Compound & Symmetry & System & Theory & Remark & Result \\
\hline
cubic La$_2$O$_3$(110) on top of δ-Ni$_2$Si(001), fit 4 & - & - & ML-r2SCAN+rVV10 & this method failed a lab check & work of separation W$_{sep}$ 1.90 J/m^2 \\
orthorhombic BaZn$_2$O$_3$ & Pmmn & - & ML-r²SCAN & - & predicted VBM–CBM gap 2.22 eV \\
triclinic Rb$_6$CuGe$_2$O$_8$ & P$\bar{1}$ & neutral oxygen vacancy defect (VO), O-rich regime & ML-r²SCAN & - & defect formation energy 3.38 eV \\
Er3CuAl3Ge2 & P-62m & - & ML-r²SCAN & - & ħω_p (r²SCAN) 3.55 eV \\
a-SiO$_2$/a-HfO$_2$ heterostructure with a ternary oxide interlayer of 50 cation% Sc and 50 cation% V & - & - & ML-r²SCAN & a learned potential made the glass; this method failed a lab check; the HfO2 is largely crystalline & ΔV$_{th}$ -0.157 V \\
Ta$_3$Be electrode on amorphous ZrO$_2$, interfacial oxygen 4.5 nm⁻² & - & - & ML-r²SCAN & a learned potential made the glass & work of separation W$_{sep}$ without relaxation 3.48 J/m^2 \\
amorphous As$_8$Ga$_{17}$Ge$_{12}$Se$_{63}$ & - & - & an ML model of a learned potential & - & mass density (ρ) 4.35 g cm⁻³ \\
BaZrS3 & Pnma & - & ML-r²SCAN & - & bulk modulus 70 GPa \\
rhombohedral Rb$_4$Na$_3$LuBe$_3$F$_{16}$ & R3 & - & ML-r²SCAN & - & static dielectric constant κ 6.52 \\
amorphous Si0.9Sc0.1O1.95 on monolayer WSe2 & - & - & ML-r2SCAN with hybrid band edges & a learned potential made the glass; this method failed a lab check & ΔE$_c$ (Si$_{0.9}$Sc$_{0.1}$O$_{1.95}$ relative to WSe$_2$) 2.28 eV \\
fcc Ag(100) on top of rhombohedral GeSb$_2$Te$_4$(0001) & - & - & ML-r2SCAN+rVV10 with HSE06 band edges & this method failed a lab check & Φ$_{Bn}$ -0.16 eV \\
Rb3Sn3P7S25 & P63 & neutral P vacancy, P-rich & ML-r2SCAN+rVV10 & - & defect formation energy 2.37 eV \\
Ra2NiScPO3 & P4/nmm & (001) surface & ML-GGA-PBEsol & - & γ$_{surf}$ 0.49 J/m^2 \\
cubic NbIr$_7$ & Fm$\bar{3}$m & - & ML-r2SCAN, from the Fermi surface & - & average Drude plasma frequency 7.42 eV \\
monolayer HfS$_2$ supported on Ta$_2$Se & - & - & ML-r2SCAN+rVV10 with HSE06 band edges & this method failed a lab check & Φ$_{Bn}$ 0.23 eV \\
ZnMgTe (43.75% Zn)/AlSb interface, (001) orientation, at the in-plane lattice constant of AlAs & - & - & ML-HSE06 with spin–orbit coupling & this method failed a lab check & conduction band discontinuity ΔE$_c$ (positive if higher in AlSb) -0.26 eV \\
tetragonal GeO$_2$(110)/cubic Rb$_2$O(110) heterointerface, fit 2 & - & - & ML-r2SCAN+rVV10 with HSE06 band edges & - & valence band discontinuity ΔE$_v$ (positive if higher in GeO$_2$) -2.94 eV \\
monoclinic C$_6$H$_5$O$_4$I$_3$ & P2$_1$/c & (001) face & ML-r2SCAN+rVV10 & - & E$_{vac}$ − E$_{VBM}$ 5.88 eV \\
triclinic C$_9$H$_{13}$Ga & P$\bar{1}$ & gallium vacancy defect (VGa) & ML-HSE06 & further charges may be stable & (1−/0) CTL above the VBM 2.81 eV \\
tetragonal ScHfPd$_2$Cu$_2$Ti$_2$ & P$\bar{4}$m2 & - & ML-r²SCAN & - & plasma frequency 3.54 eV \\
hexagonal BaPbSi$_3$O$_9$ & P$\bar{6}$c2 & - & ML-r²SCAN & - & hole effective mass m$_h$* 3.03 m0 \\
monoclinic Ag$_2$Mn$_2$(C$_2$O$_4$)(SeO$_3$)$_2$·2H$_2$O & C2/c & - & ML-HSE06 & - & predicted VBM–CBM gap 3.55 eV \\
C2/m As2Te3(001) on Fd-3m C(110) & - & - & ML-r2SCAN+rVV10 with HSE06 band edges & - & valence band discontinuity ΔE$_v$ (positive if higher in As$_2$Te$_3$) 1.10 eV \\
monoclinic SrCa$_2$(AsSe$_4$)$_2$ & P2$_1$/c & cobalt atom occupying a calcium lattice site (CoCa) & ML-HSE06 & further charges may be stable & (0/1+) CTL above the VBM 0.12 eV \\
C2/c SrSiO3(10-1) on P-3m1 Sm2O2S(0001), fit 2 & - & - & ML-r2SCAN+rVV10 & this method failed a lab check & work of separation W$_{sep}$ 0.83 J/m^2 \\
interface between HfNi$_2$Si$_2$ and Ga$_2$AsP(110) & - & - & ML-r²SCAN & - & interfacial energy γ 1.16 J/m^2 \\
amorphous Si$_{0.77}$B$_{0.23}$O$_x$N$_y$ (N/(N+O) = 0.51) & - & - & ML-r²SCAN & a learned potential made the glass & zero-frequency dielectric constant 5.64 \\
P42/mmc PtS(101) on P42/mnm MgH2(110), fit 2 & - & - & ML-r2SCAN+rVV10 & this method failed a lab check & work of separation W$_{sep}$ 1.21 J/m^2 \\
interface between YSe and c-BN(001) & - & - & ML-r²SCAN & - & interfacial energy γ 3.09 J/m^2 \\
half-Heusler ZrRuTe & - & - & ML-r²SCAN & - & shear modulus 66 GPa \\
monolayer WSe$_2$ supported on VN(100) & - & - & ML-r2SCAN+rVV10 with HSE06 band edges & this method failed a lab check & Φ$_{Bn}$ 0.43 eV \\
interface between Ni$_3$Ge and Ge(111) & - & - & ML-r²SCAN & - & interfacial energy γ 0.79 J/m^2 \\